Machine-learning estimates, not calculations

With ML-r2SCAN+rVV10, we obtain for Tl(0001) on YVO4(100) (zircon structure) (remark: this method failed a lab check: a work of adhesion's change between two substrates) a W_sep of 0.47 J/m2.
With ML-r2SCAN+rVV10, we obtain for a PdSi(011) (Pnma)/CrB4(100) (Pnnm) stack a W_sep of 3.91 J/m2.
With ML-r2SCAN+rVV10, we obtain for a BaMoO4(001) (I4_1/a)/LaOF(100) (P4/nmm) stack a W_sep of 0.58 J/m2.
With ML-r2SCAN+rVV10, we obtain for a TmAu(110) (Pm-3m)/CoSi(110) (P2_13) stack a W_sep of 2.89 J/m2.
Calculations on a Mg(0001) (P6_3/mmc)/YIr2(110) (Fd-3m) stack with ML-r2SCAN+rVV10 yield a W_sep of 3.07 J/m2.
With ML-r2SCAN+rVV10, we obtain for a Zr5Al3C(0001) (P6_3/mcm)/TiGe2(001) (Fddd) stack a W_sep of 3.2 J/m2.
With ML-r2SCAN+rVV10, we obtain for a Ni2Si(100) (Pnma)/HfSi(001) (Pnma) stack a W_sep of 4.2 J/m2.
With ML-r2SCAN+rVV10, we obtain for a SrGd2O4(100) (Pnma)/MoSe2(0001) (P6_3/mmc) stack a W_sep of 0.47 J/m2.